- AuSb₂ contact to Cd₂SeTe(001): ML-r²SCAN interface energy 0.6 J/m²
- MgScAsF₂ (space group P3m1): ML-r²SCAN static dielectric constant 21
- NaCaP (space group P4/nmm): ML-r²SCAN electronic permittivity 6.0
- Lu₅Ga₆As₃O₂₄ (space group I4₁/amd), neutral O vacancy, under oxygen-rich conditions: ML-r²SCAN formation energy 2.9 eV
- Sc₃HfZr₂(001) (space group Pmmn): ML-r²SCAN surface energy 1.4 J/m²
- RhHgCd(110) (space group Pmmm): ML-RPBE adsorption energy of H by RPBE -0.3 eV
- Ni₂Mg₂₁B₆ (space group Fm3̄m): ML-r²SCAN (remark: without LO-TO splitting) highest zone-center phonon 599 cm⁻¹
- Pd₆Zn₂B (space group I4/m): ML-r²SCAN (remark: without LO-TO splitting) highest zone-center phonon 468 cm⁻¹
- monoclinic CuAl(101̄)/tetragonal CaMoO₄(001) stack: ML-r²SCAN+rVV10 with HSE06 band edges (remark: this method failed a lab check) electron barrier 0.3 eV
- Ra4Zr3Ti3O16 (space group C2): ML-HSE predicted band gap 4.0 eV
- ordered Ge₀.₃Sn₀.₇O₂ (space group P2/m): ML-r²SCAN bulk modulus 213 GPa
- molybdenum sulfide selenide (space group P3̄m1), Ti substitutional on Mo: ML-r²SCAN+rVV10 with HSE06 band edges (remark: further charges may be stable) transition level above valence band (0/-1) 0.2 eV
- Pd₃Pb contact to AlGaN₂(0001̄): ML-r²SCAN with HSE06 band edges (remark: this method failed a lab check) electron barrier 2.9 eV
- amorphous Mg81Co19 oxynitride with 43% N: ML-r²SCAN (remark: a learned potential made the glass) static dielectric constant 12
- junction between β-Al₀.₅In₀.₂₅Ga₁.₂₅O₃ and β-AlGaO₃, (010) orientation, at the in-plane lattice constant of β-Ga₂O₃: an ML model of a dielectric-dependent hybrid + spin-orbit coupling (remark: this method failed a lab check) electron barrier from the first layer into the second 0.9 eV
- RbGe₃TaO₉ (space group P6̄c2), neutral Rb vacancy, under rubidium-rich conditions: ML-r²SCAN formation energy 6.1 eV
- CaScSiTc₂Sn (space group P4/nmm): ML-r²SCAN bulk modulus 92 GPa
- Mg₁₆ThSi₇O₃₂ (space group P4̄3m): ML-r²SCAN hole mass 9 m_e
- Y₈Ge₂Te₃S₃ (space group P2₁/c): ML-r²SCAN+rVV10 shear modulus 47 GPa
- hafnium (space group P6₃/mmc), single antimony impurity atom: ML-r²SCAN heat of solution from its element -0.9 eV
- Au₃Al₃Ga₂(010) (space group Cmcm): ML-r²SCAN surface energy 0.9 J/m²
- ScW₃ (space group Cmcm): ML-r²SCAN predicted band gap 0.0 eV
- NiPt(11̄1) (space group P1̄): ML-BEEF-vdW, on RPBE's structures adsorption energy of CH3 by BEEF-vdW 0.7 eV
- Rh₇Au₅Sc₁₀(001) (space group Amm2): ML-RPBE adsorption energy of H by RPBE -0.2 eV